ScZn12 on c-BN(110) was studied in ML-DFT (r2SCAN), where its interface energy equals 3.4 J/m².
Within ML-DFT (r2SCAN), Ba on top of β-Ga<sub>2</sub>O<sub>3</sub>(010) is found to have an interface energy of -2.4 J/m².
Within ML-DFT (r2SCAN), NiBi2 on AlGaSb2(110) is found to have an interface energy of 0.4 J/m².
Within ML-DFT (r2SCAN), Ru2P on ZnTe(001) is found to have an interface energy of 1.1 J/m².